Surrogate-model predictions

At the ML-r2SCAN level, P atom at an interstitial site carrying total charge +1 in SiC (space group F-43m) (3C) shows a rate-limiting migration barrier of 1.98 eV.
At the estimated HSE06 level, the C_N-Ni_i complex in cubic BN shows a E_B (neutral) of 3.91 eV.
At the estimated HSE06 level, the nearest-neighbour pair of a single Ga atom replacing Zr and B occupying one Zr site in HfZrO4 (space group Pc) (an ordered alloy) shows a charge-conserving binding energy for B_Zr(-3) + Ga_Zr(-1) → B_Zr–Ga_Zr(-4) of 0.26 eV.
At the surrogate HSE06 level, the N_O-S_O complex in bixbyite In2O3 (space group Ia-3) (remark: shallow levels aren't counted) shows a +5/+3 charge-state transition energy above the VBM of 0.46 eV.
According to estimated HSE06, a vacancy of O next to a vacancy of O in monoclinic ZrO2 (space group P21/c) (remark: shallow levels aren't counted) has a transition level below conduction band (0/-1) of 0.42 eV.
According to ML-HSE06, a La_Ce substitution beside La on the Ce site in ceria (CeO2) (space group Fm-3m) (remark: shallow levels aren't counted) has a transition level above valence band (0/-2) of 0.98 eV.
According to surrogate HSE06, the Be_Hf substitutional defect next to a vacancy on the Hf sublattice in monoclinic HfO2 (space group P21/c) has a fixed-charge binding energy for Be_Hf(0) + v_Hf(0) → Be_Hf–v_Hf(0) of 1.62 eV.
At the estimated HSE06 level, one O atom in place of a host P atom directly beside the Li_In substitutional defect in ZB InP shows a reaction energy gain for Li_In(-2) + O_P(+1) → Li_In–O_P(-1) of 1.41 eV.
According to estimated r2SCAN, vacancy-mediated Se_Te (V_Te partner) with charge +1 in zinc-blende ZnTe has a migration barrier of 1.76 eV.
According to ML-estimated r2SCAN, vanadium migration by the interstitial mechanism in BAs (space group F-43m) (zinc-blende, charge +2) has a migration barrier of 2.78 eV.
At the ML-predicted HSE06 level, a nearest-neighbor pair of an O atom at an interstitial site and a missing Ca atom in CaF2 (space group Fm-3m) shows a charge-conserving binding energy for v_Ca(-1) + O_i(0) → v_Ca–O_i(-1) of 1.84 eV.
At the ML-HSE06 level, the Cd_In-Y_Zn complex in InGaZnO4 (space group P2/m) (an ordered alloy) shows a binding energy (positive if they attract) (between neutral defects) of 2.81 eV.
According to ML-predicted HSE06, substitutional Sr on the La site as a nearest neighbour of C substituting for O in hexagonal La2O3 has a pair binding energy (C_O(+1) + Sr_La(-1) → C_O–Sr_La(0)) of 0.37 eV.
According to ML-predicted HSE06, C on Ge's site next to Si on Ge's site in α-quartz GeO2 has a binding energy (positive if they attract) (Fermi level at mid-gap) of -0.07 eV.
At the ML-estimated HSE06 level, an extra H atom between lattice sites and the Cu interstitial on neighbouring sites in α-quartz SiO2 (remark: shallow levels aren't counted) shows a thermodynamic charge transition level (+3/+2) from the valence band of 0.67 eV.
At the surrogate r2SCAN level, vacancy-assisted Y on Ir sites (with V_Ir) in fcc Ir shows a migration barrier of 2.7 eV.
At the estimated HSE06 level, the B_Ga-Ca_Ga complex in zinc-blende GaAs shows a complex binding energy, B_Ga(0) + Ca_Ga(-1) → B_Ga–Ca_Ga(-1) of 0.22 eV.
At the ML-estimated HSE06 level, a nearest-neighbor pair of Zr in place of one Al atom and Zn substituting for Al in 2H-AlN (remark: shallow levels aren't counted) shows a location of ε(0/-1) above the valence band edge of 5.08 eV.
According to surrogate HSE06, the 1NN complex of the F-on-S substitution with the F-on-S substitution in zinc-blende ZnS (remark: shallow levels aren't counted) has a E_C − ε(+2/0) of 1.23 eV.
At the estimated r2SCAN level, vacancy-mediated As_Al (V_Al partner) in Al (fcc) shows a migration barrier of 1 eV.
According to ML-HSE06, the Sr_Y–V_Y complex in the -4 charge state in YOF (rhombohedral) has a hopping barrier for long-range diffusion of 2.89 eV.
According to surrogate HSE06, substitutional Li on the Ga sublattice next to an O_i interstitial in wurtzite GaN has a complex binding energy, Li_Ga(0) + O_i(0) → Li_Ga–O_i(0) of 2.05 eV.
At the surrogate HSE06 level, a single O vacancy in the first coordination shell of a single C interstitial in hafnon, HfSiO4 shows a binding energy (positive if they attract) (Fermi level at the conduction band's bottom) of -0.94 eV.
According to ML-HSE06, gold on the silicon site next to a beryllium interstitial in diamond cubic Si (space group Fd-3m) has an energy lowering upon pairing, Au_Si(0) + Be_i(0) → Au_Si–Be_i(0) of 1.34 eV.